Surrogate-model predictions

crystal & theory & remark & result \\
\hline
hexagonal Zn(10-10)/orthorhombic HfSi(210) interface & ML-r2SCAN+rVV10 & - & work of interfacial separation 1.9 J m⁻² \\
P6/mmm LaGa2(10-12) on I4/mcm KInTe2(110) & ML-r2SCAN+rVV10 & this method failed a lab check: work of separation & work of interfacial separation 1.2 J m⁻² \\
cubic PdCu3(100)/TiSi2(021) (Cmcm) interface & ML-r2SCAN+rVV10 & - & work of interfacial separation 3.4 J m⁻² \\
P4/mmm PdHg(110) on Fm-3m Na2S(110) & ML-r2SCAN+rVV10 & this method failed a lab check: work of separation & work of interfacial separation 0.7 J m⁻² \\
monoclinic Pd7Se2(001)/orthorhombic GeSe(001) interface & ML-r2SCAN+rVV10 & this method failed a lab check: work of separation & work of interfacial separation 1.4 J m⁻² \\
B2 TiRe(110)/cubic InAs(100) interface & ML-r2SCAN+rVV10 & this method failed a lab check: work of separation & work of interfacial separation 3.2 J m⁻² \\
CsCl-type NdCd(110)/cubic SrTiO3(110) interface & ML-r2SCAN+rVV10 & this method failed a lab check: work of separation & work of interfacial separation 2.1 J m⁻² \\
tetragonal ZnF2(100)/monoclinic Ag2SiS3(001) interface & ML-r2SCAN+rVV10 & - & work of interfacial separation 0.4 J m⁻² \\
tetragonal SmSF(001)/orthorhombic Bi2SiO5(100) interface & ML-r2SCAN+rVV10 & - & work of interfacial separation 1.1 J m⁻² \\
Cr(110) coating on olivine-type BeAl2O4(100) & ML-r2SCAN+rVV10 & this method failed a lab check: a work of adhesion's change between two substrates & work of separation (WoS) 1.8 J m⁻² \\
tetragonal TiSb2(112)/cubic AuZn(100) interface & ML-r2SCAN+rVV10 & - & work of interfacial separation 1.7 J m⁻² \\
orthorhombic KAuO2(001)/rhombohedral Sr2NI(0001) interface & ML-r2SCAN+rVV10 & - & work of interfacial separation 0.2 J m⁻² \\
monoclinic TaSb2(20-1)/α-V2C(110) interface & ML-r2SCAN+rVV10 & - & work of interfacial separation 3.3 J m⁻² \\
CsCl-type YbPd(110)/cubic TiIr3(110) interface & ML-r2SCAN+rVV10 & - & work of interfacial separation 3.4 J m⁻² \\
bcc Ra(100)/C15 YPt2(100) interface & ML-r2SCAN+rVV10 & - & work of interfacial separation 2.2 J m⁻² \\
trigonal Ti3O(10-10)/fcc Co(110) interface & ML-r2SCAN+rVV10 & - & work of interfacial separation 4.9 J m⁻² \\
L21 Co2FeAl(110)/rhombohedral CsICl2(01-12) interface & ML-r2SCAN+rVV10 & this method failed a lab check: work of separation & work of interfacial separation 1.7 J m⁻² \\
Pnma Mg2SiO4(100) on Imma Zn2SnO4(001) [spinel (100)] & ML-r2SCAN+rVV10 & - & work of interfacial separation 1.9 J m⁻² \\
hexagonal NdGa2(0001)/trigonal CaMg2Bi2(0001) interface & ML-r2SCAN+rVV10 & this method failed a lab check: work of separation & work of interfacial separation 1.4 J m⁻² \\
monoclinic TiO(001)/trigonal CaMg2Sb2(0001) interface & ML-r2SCAN+rVV10 & this method failed a lab check: work of separation & work of interfacial separation 1.2 J m⁻² \\
Cd(0001) on Si3N4(10−10) (β-silicon nitride structure) & ML-r2SCAN+rVV10 & this method failed its lab check & work of separation (WoS) 0.8 J m⁻² \\
Pm-3m ScPt3(111) on Pmc21 AlGaN2(100) [wurtzite (11-20)] & ML-r2SCAN+rVV10 & this method failed a lab check: work of separation & work of interfacial separation 2.5 J m⁻² \\
β′-NbRu(111)/rhombohedral NaInSe2(10-14) interface & ML-r2SCAN+rVV10 & this method failed a lab check: work of separation & work of interfacial separation 2.1 J m⁻² \\
R-3c IrF3(01-12) on P3221 SiO2(10-10) & ML-r2SCAN+rVV10 & - & work of interfacial separation 3.5 J m⁻² \\